Neural-network predictions (not simulated directly).

ML-r2SCAN predicts that tetragonal Ca<sub>5</sub>Pt<sub>2</sub>Sn [I4/mcm] has a formation energy of -0.85 eV atom⁻¹. ML-r²SCAN with hybrid band edges gives the a-Pr<sub>0.8</sub>Zr<sub>0.2</sub>O<sub>1.6</sub>/GaN interface (remark: a learned potential made the glass; this method failed a lab check; 4f levels left out) a conduction band offset E<sub>c</sub>(Pr<sub>0.8</sub>Zr<sub>0.2</sub>O<sub>1.6</sub>) − E<sub>c</sub>(GaN) of 1.56 eV. an ML model of a learned potential predicts that a-Al-Si-Ta-O-N (cation ratio Al:Si:Ta = 59:33:8, N/(N+O) = 0.22) has a density ρ of 3.36 g cm⁻³. ML-RPBE predicts that the (114) tetragonal Ir<sub>4</sub>Zn<sub>3</sub>Ni surface [I4/mmm] has an adsorption energy of CO calculated with the RPBE functional of -2.05 eV. ML-r²SCAN+rVV10 predicts that bilayer TeSe<sub>2</sub>Cl<sub>2</sub> (remark: this method failed a lab check) has a work of adhesion of 0.245 J m⁻². ML-r2SCAN predicts that the amorphous SiO<sub>2</sub>/HfO<sub>2</sub> interface modified by an oxide layer of 50 at.% Ca and 50 at.% Yb on a cation basis (remark: a learned potential made the glass; this method failed a lab check; the HfO2 is largely crystalline) has a V<sub>t</sub> shift of -0.602 V. ML-r²SCAN+rVV10 predicts that P6/mmm YSi2(10-10) on F-43m GaP(110) (remark: this method failed a lab check) has an interfacial work of separation of 1.01 J m⁻². ML-r²SCAN+rVV10 with HSE06 band edges gives PbTe (100) deposited on CdAs<sub>2</sub> (110) a valence band offset E<sub>v</sub>(PbTe) − E<sub>v</sub>(CdAs<sub>2</sub>) of -0.06 eV. ML-r2SCAN predicts that tetragonal AgHg<sub>2</sub>GaSe<sub>4</sub> [I-42m] (remark: without LO-TO splitting) has a highest-frequency Γ mode without LO–TO splitting of 231 cm-1. ML-r²SCAN+U predicts that monoclinic Ba<sub>3</sub>Cr<sub>2</sub>O<sub>8</sub> [Cc] has a m<sub>h</sub>* of 10.5 mₑ. ML-HSE06 predicts that tetragonal Pt<sub>5</sub>PbSi [P4/mmm] has an estimated electronic band gap of 0.00 eV. ML-r2SCAN predicts that KMo12Hf6C8N7Br6 [P31m] has an estimated electronic band gap of 0.00 eV. ML-r²SCAN+rVV10 predicts that VH<sub>2</sub> (110) deposited on trigonal Mg<sub>3</sub>P<sub>2</sub> (10-11) (remark: this method failed a lab check) has an interfacial work of separation of 1.29 J m⁻². ML-r²SCAN+rVV10 predicts that a-SiZrPO<sub>x</sub> (Si:Zr:P = 62:21:17) (remark: a learned potential made the glass) has a formation energy of -2.98 eV atom⁻¹. ML-r2SCAN gives the ZrSi<sub>2</sub>/GaN (10-10) metal-semiconductor junction an interfacial energy of 0.76 J m⁻². ML-r²SCAN+rVV10 predicts that rhombohedral Y<sub>3</sub>BiTe<sub>6</sub> [R-3] (remark: without LO-TO splitting) has a highest-frequency Γ mode without LO–TO splitting of 188 cm-1. ML-r2SCAN predicts that the (110) orthorhombic AgPdGaO<sub>4</sub> surface [Imma] (from the bulk band edges) has a VBM depth below vacuum of 5.57 eV. ML-r²SCAN+rVV10 gives a-TaTiNbO<sub>x</sub> (Ta:Ti:Nb = 52:27:21) (remark: a learned potential made the glass) an elastic modulus of 91 GPa. ML-HSE06 gives orthorhombic Zr<sub>2</sub>V<sub>9</sub>Te<sub>22</sub>Ru<sub>3</sub> [Immm] an estimated electronic band gap of 0.00 eV. ML-r²SCAN+rVV10 with HSE06 band edges gives CoSn<sub>2</sub> (101)/CoO (100) (remark: this method failed a lab check) a barrier height Φ<sub>Bn</sub> of 2.15 eV. ML-r²SCAN+D3 predicts that a-Ga–Ge–Sb–Te (11 at.% Ga, 13 at.% Ge, 12 at.% Sb and 64 at.% Te) (remark: a learned potential made the glass) has a formation energy of -0.05 eV atom⁻¹. ML-r²SCAN+rVV10 predicts that hexagonal Ba<sub>2</sub>MgH<sub>6</sub> [P6<sub>3</sub>mc] has a bulk modulus B of 37.6 GPa. ML-r²SCAN+rVV10 gives the (001) tetragonal Rb<sub>3</sub>PaS<sub>8</sub> surface [I-42m] a surface energy γ of 0.25 J m⁻². ML-r²SCAN+rVV10 with HSE06 band edges gives the ML GaS/CoSi<sub>2</sub> (110) interface (remark: this method failed a lab check) a barrier height Φ<sub>Bn</sub> of 0.76 eV. ML-r2SCAN gives the (10-11) surface of YCr6Sn6 [P6/mmm] a WF of 4.39 eV. ML-r2SCAN gives the (10-11) hexagonal ScVN<sub>2</sub> surface [P6<sub>3</sub>/mmc] a surface energy γ of 2.33 J m⁻². ML-r2SCAN gives the HfGa<sub>3</sub>/CdSe (0001) metal-semiconductor junction an interfacial energy of 0.43 J m⁻². ML-r2SCAN gives amorphous tantalum titanium hafnium oxide (Ti/(Ta+Ti+Hf) = 0.11, Hf/(Ta+Ti+Hf) = 0.06) (remark: a learned potential made the glass) a static relative permittivity of 19.8. ML-r2SCAN predicts that the (100) surface of Bi3AlO6 [Cmc21] (from the bulk band edges) has a VBM depth below vacuum of 5.49 eV. ML-r²SCAN+rVV10 gives Ni (111) in contact with NiSi<sub>2</sub> (111) (remark: this method failed a lab check) an interfacial work of separation of 3.68 J m⁻². ML-r2SCAN predicts that orthorhombic Y<sub>2</sub>RuZn<sub>2</sub> [Immm] has a bulk modulus B of 87 GPa. ML-r²SCAN+U gives monoclinic MgKCrF<sub>6</sub> [Cm] an electron effective mass m* of 8.7 mₑ.